Approximate values from a learned model for real and hypothetical materials (not calculations)

compound	space group	case	theory	result
Li2CaFe7O11	P21	-	ML-r2SCAN+U	effective mass of a hole (m*h) 21 m_0
Ca2H3Br	Cmmm	-	ML-r²SCAN	effective mass of a hole (m*h) 0.5 m_0
Be24C9N4	I4/m	-	ML-r²SCAN	effective mass of a hole (m*h) 0.7 m_0
Ba2Sr2Ir2PdSe9	P-42m	-	ML-r²SCAN	effective mass of a hole (m*h) 1.8 m_0
Na2YNb5O15	P-4	-	ML-r²SCAN	effective mass of a hole (m*h) 4 m_0
Mn4CrP2H4O10	C2/m	-	ML-r²SCAN	effective mass of a hole (m*h) 15 m_0
CsBrF2	R-3m	-	ML-r²SCAN	effective mass of a hole (m*h) 6 m_0
YbCrWO6	P-1	-	ML-r2SCAN+U	effective mass of a hole (m*h) 8 m_0
K2PbCeS4	P2/m	-	ML-r2SCAN+rVV10	effective mass of a hole (m*h) 1.0 m_0
Na3Li(C2O4)2	P1	-	ML-r2SCAN+rVV10	effective mass of a hole (m*h) 10 m_0
Zn10Bi3RuO24	I212121	-	ML-r²SCAN	effective mass of a hole (m*h) 8 m_0
Li4Si3Sn3Se11	P-1	-	ML-r²SCAN	effective mass of a hole (m*h) 1.0 m_0
Sc3VO7	C2221	-	ML-r²SCAN	effective mass of a hole (m*h) 1.8 m_0
K2TcI4Cl2	C2/m	-	ML-r2SCAN+rVV10	effective mass of a hole (m*h) 1.1 m_0
Gd(TeO4)Cl	P21/c	-	ML-r²SCAN	effective mass of a hole (m*h) 2.7 m_0
gallium sesquitelluride	P41212	-	ML-r2SCAN+rVV10	effective mass of a hole (m*h) 0.7 m_0
Li2PaCl6	P42/mnm	-	ML-r²SCAN	effective mass of a hole (m*h) 48 m_0
LiSmO2	P21/c	-	ML-r²SCAN	effective mass of a hole (m*h) 1.6 m_0
arsenic monosulfide	P21/c	-	ML-r2SCAN+rVV10	effective mass of a hole (m*h) 1.4 m_0
AgBi5S8	F-43m	-	ML-r2SCAN+rVV10	effective mass of a hole (m*h) 2.1 m_0
Pb2H8Cl2CoN4S2	Cc	-	ML-r2SCAN+rVV10	effective mass of a hole (m*h) 5 m_0
CaIn2Se4	P4122	-	ML-r²SCAN	effective mass of a hole (m*h) 1.3 m_0
potassium difluorophosphate	C2/c	-	ML-r²SCAN	effective mass of a hole (m*h) 13 m_0
BaSr2U3P3O18F3	P2/c	-	ML-r²SCAN	effective mass of a hole (m*h) 11 m_0
MgNiPt2O6	R3	-	ML-r2SCAN+U	effective mass of a hole (m*h) 4 m_0
Fr4NpO5	I4	-	ML-r²SCAN	effective mass of a hole (m*h) 24 m_0
Ca5Sn2Sb3O12F5	P63/m	-	ML-r²SCAN	effective mass of a hole (m*h) 2.6 m_0
C20H14N2O8	P-1	-	ML-r2SCAN+rVV10	effective mass of a hole (m*h) 7 m_0
magnesium metavanadate	P-1	-	ML-r²SCAN	effective mass of a hole (m*h) 5 m_0
Sr2Sn3N8	P1	-	ML-r²SCAN	effective mass of a hole (m*h) 2.2 m_0
Cs2CoVSe4	Fddd	-	ML-r²SCAN	effective mass of a hole (m*h) 5 m_0
Mg4InPSe4	Cmc21	carriers: holes	ML-HSE06 with spin-orbit coupling where it matters, averaged at 300 K, over all directions	⟨mh*⟩ (HSE06) 1.3 m_0